Properties predicted by machine learning for materials that may not exist

X1 oxyorthosilicate-type La2SiO5(−101) covered by Cu(111) was studied in ML-r2SCAN+rVV10 with HSE06 band edges, where its electron barrier equals 2.8 eV.
Within ML-r2SCAN+rVV10 with HSE06 band edges, B-type pentoxide-type Ta2O5(100) covered by TiAl(101) is found to have an electron barrier of 0.7 eV.
rutile-type SnO2(110) covered by Zr(0001) was studied in ML-r2SCAN+rVV10 with HSE06 band edges, where its electron barrier equals -0.4 eV.
Within ML-r2SCAN+rVV10 with HSE06 band edges, rock salt-type MgO(110) covered by Pd(001) is found to have an electron barrier of 3.6 eV.
Within ML-r2SCAN+rVV10 with HSE06 band edges, rock salt-type LiF(001) covered by In(101) is found to have an electron barrier of 5.9 eV.
lithium niobate-type LiNbO3(11−20) covered by Sn(100) was studied in ML-r2SCAN+rVV10 with HSE06 band edges, where its electron barrier equals 0.7 eV.
rutile-type ZnF2(110) covered by Fe(110) was studied in ML-r2SCAN+rVV10 with HSE06 band edges, where its electron barrier equals 1.7 eV.
B-type pentoxide-type Nb2O5(111) covered by Ni(111) was studied in ML-r2SCAN+rVV10 with HSE06 band edges, where its electron barrier equals 0.6 eV.
orthorhombic perovskite-type CaTiO3(001) covered by Ag(001) was studied in ML-r2SCAN+rVV10 with HSE06 band edges, where its electron barrier equals 0.3 eV.
Within ML-r2SCAN+rVV10 with HSE06 band edges, Al-terminated γ-LiAlO2-type LiAlO2(101) covered by CoAl(110) is found to have an electron barrier of 3.0 eV.
Within ML-r2SCAN+rVV10 with HSE06 band edges, ZrO2(100) (polar orthorhombic hafnia type) covered by Cd(0001) is found to have an electron barrier of 1.0 eV.
In(101) on SrO(110) (rock salt structure) was studied in ML-r2SCAN+rVV10 with HSE06 band edges, where its electron barrier equals 1.2 eV.
Within ML-r2SCAN+rVV10 with HSE06 band edges, thortveitite-type Sc2Si2O7(111) covered by Al(111) is found to have an electron barrier of 1.6 eV.
Sn(100) on Bi2O3(010) (bismite structure) was studied in ML-r2SCAN+rVV10 with HSE06 band edges, where its electron barrier equals 1.0 eV.
ilmenite-type ZnTiO3(0001) covered by W(110) was studied in ML-r2SCAN+rVV10 with HSE06 band edges, where its electron barrier equals 1.1 eV.
Within ML-r2SCAN+rVV10 with HSE06 band edges, β-YF3-type YF3(111) covered by La(111) is found to have an electron barrier of 2.7 eV.